crystal  method  remark  result
junction between AlGaP (Al fraction 0.3125) and GaAsP (P fraction 0.875), strained to ZnS0.5Se0.5 (110)  ML-HSE06 with spin–orbit coupling  this method failed a lab check  valence band discontinuity ΔEv (positive if higher in Al0.3125Ga0.6875P) -0.26 eV
junction between AlAs and In0.125Al0.875As0.9375P0.0625, strained to GaAs (001)  ML-HSE06 with spin–orbit coupling  this method failed a lab check  valence band discontinuity ΔEv (positive if higher in AlAs) -0.10 eV
junction between AlPSb (Sb fraction 0.5) and InP, strained to InAs (001)  ML-HSE06 with spin–orbit coupling  this method failed a lab check  valence band discontinuity ΔEv (positive if higher in AlP0.5Sb0.5) 0.29 eV
AlAs0.6875Sb0.3125/In0.375Al0.3125Ga0.3125P on GaAs(001)  ML-HSE06 with spin–orbit coupling  this method failed a lab check  valence band discontinuity ΔEv (positive if higher in AlAs0.6875Sb0.3125) 0.71 eV
junction between GaAs and Al0.375Ga0.625As0.8125Sb0.1875, strained to GaAs (001)  ML-HSE06 with spin–orbit coupling  this method failed a lab check  valence band discontinuity ΔEv (positive if higher in GaAs) -0.12 eV
junction between GaAs and Zn0.5Mg0.5S0.875Se0.125, strained to GaAs (001)  ML-HSE06 with spin–orbit coupling  this method failed a lab check  valence band discontinuity ΔEv (positive if higher in GaAs) 1.85 eV
AlP0.875Sb0.125/AlAs0.8125P0.1875 on Ge(110)  ML-HSE06 with spin–orbit coupling  this method failed a lab check  valence band discontinuity ΔEv (positive if higher in AlP0.875Sb0.125) 0.10 eV
junction between Ge and AlAsSb (Sb fraction 0.8125), strained to Ge0.90625Sn0.09375 (110)  ML-HSE06 with spin–orbit coupling  this method failed a lab check  valence band discontinuity ΔEv (positive if higher in Ge) 0.18 eV
junction between InGaSb (In fraction 0.25) and In0.125Al0.875As0.5Sb0.5, strained to GaSb (001)  ML-HSE06 with spin–orbit coupling  this method failed a lab check  valence band discontinuity ΔEv (positive if higher in In0.25Ga0.75Sb) 0.66 eV
junction between InP and InAlSb (In fraction 0.375), strained to InSb (001)  ML-HSE06 with spin–orbit coupling  this method failed a lab check  valence band discontinuity ΔEv (positive if higher in InP) -0.24 eV
junction between AlGaAs (Al fraction 0.875) and In0.5625Al0.25Ga0.1875P, strained to GaAs (001)  ML-HSE06 with spin–orbit coupling  this method failed a lab check  valence band discontinuity ΔEv (positive if higher in Al0.875Ga0.125As) 0.12 eV
junction between GaAs and In0.5Al0.4375Ga0.0625As0.875Sb0.125, strained to GaAs (001)  ML-HSE06 with spin–orbit coupling  this method failed a lab check  valence band discontinuity ΔEv (positive if higher in GaAs) -0.17 eV
junction between AlAsP (P fraction 0.6875) and AlAsP (P fraction 0.5), strained to MgS0.75Te0.25 (001)  ML-HSE06 with spin–orbit coupling  this method failed a lab check  valence band discontinuity ΔEv (positive if higher in AlAs0.3125P0.6875) -0.04 eV
junction between In0.9375Al0.0625As0.9375P0.0625 and InAlAs (In fraction 0.6875), strained to InAs (001)  ML-HSE06 with spin–orbit coupling  this method failed a lab check  valence band discontinuity ΔEv (positive if higher in In0.9375Al0.0625As0.9375P0.0625) 0.02 eV
junction between AlGaP (Al fraction 0.8125) and AlAsP (P fraction 0.6875), strained to GaP (001)  ML-HSE06 with spin–orbit coupling  this method failed a lab check  valence band discontinuity ΔEv (positive if higher in Al0.8125Ga0.1875P) -0.18 eV
junction between In0.3125Ga0.6875As0.75Sb0.25 and AlP, strained to InP (001)  ML-HSE06 with spin–orbit coupling  this method failed a lab check  valence band discontinuity ΔEv (positive if higher in In0.3125Ga0.6875As0.75Sb0.25) 0.93 eV
junction between AlGaN (Al fraction 0.75) and Mg0.25Cd0.125Zn0.625O, strained to ZnO (0001)  ML-HSE06 with spin–orbit coupling  this method failed a lab check  valence band discontinuity ΔEv (positive if higher in Al0.75Ga0.25N) -0.17 eV
junction between InAs and Zn0.9375Mg0.0625Se0.1875Te0.8125, strained to CdTe (001)  ML-HSE06 with spin–orbit coupling  this method failed a lab check  valence band discontinuity ΔEv (positive if higher in InAs) 0.22 eV
junction between InGaAs (In fraction 0.3125) and Al0.375Ga0.625As0.625Sb0.375, strained to Al0.875Ga0.125As (001)  ML-HSE06 with spin–orbit coupling  this method failed a lab check  valence band discontinuity ΔEv (positive if higher in In0.3125Ga0.6875As) -0.25 eV
junction between ZnCdSe (Zn fraction 0.375) and In0.6875Ga0.3125As0.3125P0.6875, strained to In0.25Ga0.75As (001)  ML-HSE06 with spin–orbit coupling  this method failed a lab check  valence band discontinuity ΔEv (positive if higher in Zn0.375Cd0.625Se) -0.47 eV
junction between InGaAs (In fraction 0.75) and InAlAs (In fraction 0.625), strained to InP (001)  ML-HSE06 with spin–orbit coupling  this method failed a lab check  valence band discontinuity ΔEv (positive if higher in In0.75Ga0.25As) 0.23 eV
junction between In0.625Ga0.375P0.75Sb0.25 and GaAsP (P fraction 0.0625), strained to InP (001)  ML-HSE06 with spin–orbit coupling  this method failed a lab check  valence band discontinuity ΔEv (positive if higher in In0.625Ga0.375P0.75Sb0.25) -0.11 eV
junction between AlGaP (Al fraction 0.1875) and AlP, strained to AlAs0.0625P0.9375 (001)  ML-HSE06 with spin–orbit coupling  this method failed a lab check  valence band discontinuity ΔEv (positive if higher in Al0.1875Ga0.8125P) 0.52 eV
junction between AlGaSb (Al fraction 0.875) and AlAsSb (Sb fraction 0.625), strained to InAs0.9375P0.0625 (001)  ML-HSE06 with spin–orbit coupling  this method failed a lab check  valence band discontinuity ΔEv (positive if higher in Al0.875Ga0.125Sb) 0.25 eV